# A fitted model's guesses for known or invented materials (not simulated directly)

## BiSc₆Hf₆N₁₁ (space group #194), neutral N vacancy (V(N)), N-rich regime
ML-DFT-r2SCAN results
formation enthalpy: 3.4 eV

## AgRuLa₂Ge (space group #11)
ML-DFT-r2SCAN results
predicted energy gap: 0.0 eV

## amorphous Ta₄₆Cr₂₁B₁₉Mg₁₄
ML-DFT-r2SCAN results
remark: a learned potential made the glass
E_form: 0.1 eV/atom

## Hf₄Lu₂SrS₁₂ (space group #12)
ML-DFT-HSE06 results
predicted energy gap: 2.5 eV

## β-(InₓGa₁₋ₓ)₂O₃ (x = 0.125)–β-Al₁.₂₅In₀.₂₅Ga₀.₅O₃ heterointerface, strained to β-AlIn₀.₂₅Ga₀.₇₅O₃ (2̄01)
an ML model of a dielectric-dependent hybrid + spin-orbit coupling results
remark: this method failed a lab check
band offset VBM(β-In₀.₂₅Ga₁.₇₅O₃) − VBM(β-Al₁.₂₅In₀.₂₅Ga₀.₅O₃): 0.3 eV

## Ti3Ge2O10 (space group Cm)
ML-DFT-HSE06 results
optical permittivity ε_opt: 4.9

## NaKSb₄O₇ (space group #164)
ML-DFT-HSE06 results
optical permittivity ε_opt: 3.6

## (011̄7) BeMn₁₅Ca₈P₁₆ surface (space group #156)
ML-r2SCAN+rVV10 results
surface energy: 1.2 J m⁻²

## B in hcp Co at 900 K
ML-DFT-r2SCAN results
Gibbs free energy of grain boundary segregation: -1.3 eV

## AlGaN₂ (101̄0)–LaPt₂ interface
ML-r2SCAN with HSE06 band edges results
remark: this method failed a lab check
Schottky barrier Φ_n: 2.4 eV

## Ir₆Ba₅O₁₈ (space group #204)
ML-DFT-r2SCAN results
plasma energy: 0.8 eV

## amorphous Y₂O₃-GeO₂ (molar ratio 51.5:48.5)
ML-DFT-r2SCAN results
remark: a learned potential made the glass
E_form: -3.2 eV/atom

## (100) CdSrGe₂P₄ surface (space group #82), from the bulk band edges
ML-DFT-HSE06 results
ionisation energy: 5.0 eV

## Ti13Al3C4N (space group Amm2)
ML-DFT-r2SCAN results
ΔE_f: -0.8 eV/atom

## WMoScRbO₈ (space group #162)
ML-DFT-r2SCAN results
hole eff. mass: 3 mₑ

## ZnYAsO (space group #129), Al-for-Zn substitution (Al(Zn)), growth conditions most conducive to defect formation
ML-r2SCAN with HSE06 band edges results
remark: further charges may be stable
formation energy with the Fermi level at midgap: 1.4 eV